Estimates only: a machine-learned model predicted what each named method would give, and no value below is a calculation or measurement. Some random noise has been added.

Question: For the TiN(001)/Mo-ended CuAl2-type Mo2B(001) stack with a sheet density of 3.3e14 N atoms per cm² between the layers (remark: this method has passed no lab check, and failed one on pairs that react), what is the relaxed adhesion energy (work per area to split the interface, minimized over which surface keeps the impurity) in surrogate r2SCAN+rVV10? Answer: about 1.6 J/m².
Checked the surrogate HSE06 binding energy (separated minus paired, all defects neutral) for one P atom in place of a host In atom immediately neighbouring an extra B atom between lattice sites in crystalline InGaZnO4, with Ga and Zn ordered in rows and got about 2.4 eV.
Evaluating the relaxed work of separation (cost per unit area of detaching the film, with the impurity on the more favourable face) for a film of Ru(0001) on PdCoO2(01-12) (delafossite structure) with 10.2 atoms/nm² of N at the interface (remark: not checked against measurements) with surrogate r2SCAN gives 1.2 J/m².
Based on surrogate r2SCAN, the segregation energy (dopant energy at the best interface site minus that inside the semiconductor) for As occupying one Si site at the plane of contact between amorphous AlO1.29N0.14 and Si(001) (remark: an idealized interface; a learned potential made the glass) is estimated at -0.87 eV.
The interfacial work of separation (both surfaces relaxed, impurity retained by the one that binds it more strongly) that surrogate r2SCAN assigns to the In(101)/RhSi(110) (FeSi structure) boundary decorated with 1.1e15 atoms/cm² of B (remark: not checked against measurements) is 0.99 J/m2.
The surrogate r2SCAN+rVV10 data give the relaxed separation work (lower of the values for leaving the impurity on the film or on the substrate) for the Cu(111)-on-B-ended NbB2(0001) (aluminium diboride structure) interface carrying a sheet density of 8.0e14 B atoms per cm² (remark: this method has passed no lab check, and failed one on pairs that react) as 2.58 J/m².
Turning to Ge substituting for Si at the plane of contact between Zn (hcp) and Si(111) (remark: an idealized interface), the surrogate r2SCAN dopant segregation energy (positive if the dopant prefers the semiconductor interior to every interface site) amounts to -0.1 eV.
If you need the neutral complex binding energy for the Ti_i defect directly beside Br on the O sublattice in hafnon, HfSiO4, surrogate HSE06 gives -0.9 eV.
The surrogate HSE06 pair binding energy (neutral charge states, negative if unbound) for Ge at a site normally held by Sc directly beside one Sn atom in place of a host Sc atom in Sc2O3 (Ia-3) is 0.24 eV.
The value we adopt for the surrogate HSE06 binding energy (separated minus paired, all defects neutral) of a single Br atom replacing Ge directly beside substitutional Mg in Ge is about 2.40 eV.
The surrogate HSE06 prediction for the pair dissociation energy (energy needed to split the neutral pair into isolated neutral defects) of a pair of adjacent defects in polar orthorhombic HfO2 comprising an empty O lattice site and one P atom in place of a host O atom is 3.2 eV.
The predicted neutral complex binding energy for B occupying one Mo site in the first coordination shell of the O adatom in monolayer MoS2, using surrogate HSE06, is about 1.2 eV.
The interface segregation energy (referenced to the dopant inside the semiconductor, negative if the best interface site attracts it) obtained with surrogate r2SCAN for Mg at a site normally held by Ge at the interface that Ge(111) forms with WGe2 (remark: an idealized interface) is -1.73 eV.
Turning to a vacant site bordered by four Se in substitutional positions in germanium, the surrogate HSE06 overall cluster binding energy (all species neutral, positive when more stable than the fully separated parts) amounts to about 8.4 eV.
As for an extra S atom between lattice sites at the TaB2 (AlB2 type)/SiGe(110) interface (remark: an idealized interface), the dopant segregation energy (best interface site relative to the semiconductor interior, negative if the interface is preferred) with surrogate r2SCAN comes out at -3.48 eV.
Modelling the nearest-neighbour configuration of Bi at a site normally held by O and one Ti atom in an interstitial position in tetragonal SrTiO3 with surrogate HSE06, one finds that the pair dissociation energy (energy needed to split the neutral pair into isolated neutral defects) is 3.3 eV.
Surrogate HSE06 | the first-neighbour pair formed by substitutional O on the N site and one S atom in an interstitial position in bulk hexagonal BN (remark: all defects neutral) | pairwise binding energy | 4.37 eV
Within surrogate HSE06, the pair binding energy for Li on the Zn sublattice and the H interstitial on neighbouring sites in zinc-blende ZnTe (remark: all defects neutral) comes to 2.01 eV.
